Predictions of a model fitted to DFT for real and hypothetical materials (not first-principles results)

[ML-r²SCAN] Ti3Cu4 on AlGaAs2(001): interface energy = -0.06 J/m²
[ML-r²SCAN] VAg3SeS3 (P-1): electronic permittivity = 6.87
[ML-HSE06] K₂AmAsO₆ (Fm-3m): estimated band gap = 2.14 eV
[ML-PBEsol] V₅Ga₂C₃(0001) surface (R-3m): work function = 4.65 eV
[ML-r2SCAN+rVV10 with HSE06 band edges] Ag(111) on a pseudobrookite-structured Ta₃N₅(110) substrate: electron barrier = 0.31 eV
[ML-r²SCAN] Os₂VSi(110) surface (Fm-3m): work function = 4.83 eV
[ML-r2SCAN+U] Zn2Mn(CrO4)2·2H2O (P21/c): mean electron effective mass = 8.5 m_e
[ML-HSE06] Si₂Se₃S (Cm), Cl(Se) (remark: further charges may be stable): transition level above valence band (+1/0) = 1.57 eV